Values estimated by a neural network for materials that may not exist.

compound; symmetry; theory; remark; result
Ca in Cu at 800 K; -; ML-r²SCAN; -; free energy of grain boundary segregation -1.33 eV
TiAl(101) on a NaF(001) (rock salt type) substrate; -; ML-r2SCAN+rVV10 with HSE06 band edges; -; electron injection barrier 2.47 eV
a-As–Te (36 at.% As and 64 at.% Te); -; ML-r2SCAN+D3; a learned potential made the glass; predicted energy gap excluding band tails 0.95 eV
cubic Cu2In4La9Rh12Si12; I-43m, No. 217; ML-r²SCAN; -; bulk modulus 120 GPa